| Compound | Space group | Theory | Remark | Result |
|---|---|---|---|---|
| crystalline Ir3Ag deposited on a-ZrO2, with 2 O/nm² at the interface | - | ML-DFT (r2SCAN) | a learned potential made the glass; this method failed a lab check | effective work function 5.15 eV |
| Ti2CoNiC2Mg2 | P-4m2 | ML-DFT (r2SCAN) | - | shear modulus 92 GPa |
| Pt2Mg4Y | I4/mmm | ML-DFT (r2SCAN) | - | formation energy -0.71 eV/atom |
| NbP(101) grown on NaBr(100) | - | ML-r2SCAN+rVV10 | this method failed a lab check | work of separation 0.49 J/m² |